ML-r2SCAN, from the Fermi surface gives Li3Co5Ge4Rh6 (space group R3) an average Drude plasma frequency of 3.0 eV.